Estimated by a model fitted to DFT

We ran surrogate HSE06 on the N_O substitutional defect in the first coordination shell of interstitial Ni in tetragonal rutile SnO2 (remark: shallow levels aren't counted) and found that its depth of the +3/+2 level below the CBM is 2.58 eV.
When the 1NN complex of W on the Zr sublattice with Si on the Zr sublattice in monoclinic ZrO2 is calculated with ML-estimated HSE06 (remark: shallow levels aren't counted), the E(+2/+1) − E_VBM is 3.24 eV.
When a complex of a C_Se substitution and a lithium atom occupying a zinc site in sphalerite ZnSe is calculated with ML-estimated HSE06 (remark: shallow levels aren't counted), the energy of the -1/-2 transition above the valence band top is 1.2 eV.
We ran surrogate HSE06 on interstitial lithium beside a Cu_i interstitial in diamond-cubic Ge (Fd-3m) and found that its binding energy for all-neutral constituents is 0.08 eV.
When a complex of a single Mg atom replacing W and a single Sc atom replacing W at nearest-neighbour separation in 2H-WS2 is calculated with ML-estimated HSE06, the binding energy at E_F = the conduction band's bottom is -2.02 eV.
We ran surrogate r2SCAN on diffusing B interstitials with charge +3 in quartz-type GeO2 and found that its migration barrier is 0.8 eV.
We ran ML-estimated HSE06 on the nearest-neighbour pair of Se occupying one O site and F at an interstitial site in α-Al2O3 (R-3c) (remark: shallow levels aren't counted) and found that its transition level above valence band (+3/+2) is 0.61 eV.
When I on interstitial sites carrying total charge +3 in zircon, ZrSiO4 is calculated with surrogate HSE06, the rate-limiting migration barrier is 1.13 eV.
We ran ML-r2SCAN on Ta on interstitial sites in charge state +4 in hexagonal La2O3 and found that its hopping barrier for long-range diffusion is 1.87 eV.
We ran ML-estimated r2SCAN on H substituting Ag and migrating via a Ag vacancy in Ag (Fm-3m) (fcc) and found that its migration enthalpy is 0.41 eV.
We ran ML-estimated HSE06 on As on N's site next to interstitial N in wurtzite AlN (P63mc) and found that its charge-conserving binding energy for As_N(0) + N_i(+1) → As_N–N_i(+1) is 0.78 eV.
When K on Ga's site next to interstitial F in zinc-blende GaAs is calculated with estimated HSE06, the pair binding energy for a Fermi level at the conduction band's bottom is -0.02 eV.